ZnP2 (space group P212121) | ML-HSE06 hybrid DFT | high-frequency dielectric constant 8.5
ZrRh$_2$Si(041) slab (space group Cmcm, #63) | ML-RPBE | nitrogen adsorption energy calculated with the RPBE functional -0.71 eV
Sb (space group R-3m), dilute V solute | ML-r²SCAN+rVV10 | E$_{sol}$ relative to the pure solute element 1.04 eV
1T-TaSe$_2$ contact to monolayer HfSe$_2$ | ML-r²SCAN+rVV10 with HSE06 band edges (remark: this method failed a lab check) | n-type Schottky barrier height 0.32 eV
Mo (space group Im-3m), dilute Cu solute | ML-r2SCAN meta-GGA | E$_{sol}$ relative to the pure solute element 1.12 eV
Na3Ta7N12 (space group C2/m), (31-1) surface | ML-r2SCAN meta-GGA | surface energy γ 1.00 J/m2
TbGeSe$_3$(010) slab (space group Pm, #6), from the bulk band edges | ML-r2SCAN meta-GGA (remark: 4f levels left out) | VBM depth below vacuum 5.68 eV
PtS$_2$(0001) grown on Bi$_4$Si$_3$O$_{12}$(110) | ML-r²SCAN+rVV10 with HSE06 band edges | ΔE$_v$ (PtS$_2$ relative to Bi$_4$Si$_3$O$_{12}$) 1.53 eV
GaCu$_2$BS$_4$ (space group I$\bar{4}$, #82), magnesium replacing copper (Mg$_\text{Cu}$), in the growth that favours it most | ML-r²SCAN with HSE06 band edges (remark: further charges may be stable) | formation energy ΔE$_f$ with the Fermi level at the center of the bandgap 1.49 eV
PdCo$_4$Mn$_3$O$_8$ (space group C2/m, #12), interchange of one Co atom and one Mn atom, charge: 0 | ML-r²SCAN+U | ΔE for site exchange of a nearby atom pair 0.08 eV
Cu(111) contact to monolayer MoSe$_2$ | ML-r²SCAN+rVV10 with HSE06 band edges (remark: this method failed a lab check) | n-type Schottky barrier height 0.60 eV
Ca2Hf3O8 (space group P63mc), (10-12) surface | ML-r2SCAN meta-GGA | surface energy γ 1.18 J/m2
NdEuY2TeO10 (space group P-31c) | ML-HSE06 hybrid DFT (remark: 4f levels left out) | estimated electronic band gap 2.82 eV
BiLuO$_4$ (space group C2/c, #15) | ML-HSE06 hybrid DFT | high-frequency dielectric constant 5.03
Ho$_3$LiSe$_4$(103) slab (space group I4/mmm, #139) | ML-r2SCAN meta-GGA | surface energy γ 0.60 J/m2
ZnSO$_4$ (zinc sulfate) (space group Pmn2$_1$, #31), at 300 K | ML-r²SCAN+U | isotopically pure κ$_{ph}$ 2.25 W m-1 K-1
Zn$_2$TiHf (space group Fm$\bar{3}$m, #225) | ML-r2SCAN meta-GGA | B$_0$ 123 GPa
ErFe3B2 (space group P6/mmm), (30-31) surface | ML-RPBE | nitrogen adsorption energy calculated with the RPBE functional -1.50 eV
Sc$_{12}$TiTe$_{11}$Pt$_4$Se$_2$ (space group I4/mmm, #139) | ML-HSE06 hybrid DFT | estimated electronic band gap 0.00 eV
Al$_2$NaRbAs$_4$S$_{14}$ (space group R$\bar{3}$, #148) | ML-r2SCAN meta-GGA | average electron effective mass 1.99 m_0
Ag$_7$Ta$_8$Rb$_{16}$KSe$_{32}$ (space group P$\bar{1}$, #2) | ML-r²SCAN+rVV10 (remark: without LO-TO splitting) | maximum zone-center phonon frequency (no LO-TO splitting) 303 cm-1
HfMnF$_6$ (space group Fm$\bar{3}$m, #225) | ML-r²SCAN+U | ΔE$_f$ -3.67 eV/atom
ZnSe0.375Te0.625/InAs on InAs(001) | ML-HSE06+SOC (remark: this method failed a lab check) | ΔE$_v$ (ZnSe$_{0.375}$Te$_{0.625}$ relative to InAs) -0.18 eV
C$_{30}$H$_{30}$ClNO$_6$S (space group P1, #1) | ML-evGW0 | estimated electronic band gap 5.94 eV
Ga$_2$MgLa$_4$ (space group R$\bar{3}$m, #166) | ML-r2SCAN meta-GGA | estimated electronic band gap 0.00 eV
Ge (germanium) (space group I4$_1$/amd, #141), dilute Fe impurity | ML-r2SCAN meta-GGA | E$_{sol}$ relative to the pure solute element 1.11 eV
Ca$_2$SnO$_4$(010) contacted by Pd$_2$Si(10$\bar{1}$0) | ML-r²SCAN+rVV10 with HSE06 band edges (remark: this method failed a lab check) | n-type Schottky barrier height 1.24 eV
Zr$_2$Si deposited on CdS(000$\bar{1}$) | ML-r2SCAN meta-GGA | interfacial energy -0.78 J/m2
ZnTe(110) contacted by ThN(100) | ML-r²SCAN+rVV10 with HSE06 band edges (remark: this method failed a lab check) | n-type Schottky barrier height 0.87 eV
amorphous Te$_{51}$As$_{49}$ | ML-r²SCAN+D3 (remark: a learned potential made the glass) | estimated bandgap without tail states 1.03 eV
Al$_5$SbP$_4$ (space group R3m, #160) | ML-HSE06 hybrid DFT | estimated electronic band gap 0.88 eV
C$_{12}$H$_8$Br$_2$N$_2$O$_2$Os (space group Pc, #7) | ML-r2SCAN meta-GGA | average linear thermal expansion coefficient at 300 K 19.4 ppm/°C